Estimates for ideal, clean interfaces

| Compound | Theory | Remark | Interfacial work of separation [J/m2] |
|---|---|---|---|
| orthorhombic CuSe2(101) grown on hexagonal Hf(0001) | ML-predicted r2SCAN+rVV10 | - | 4.2 |
| Fm-3m ThN(111) on P63mc GaN(0001)A | ML-predicted r2SCAN+rVV10 | this method failed a lab check: work of separation | 4.3 |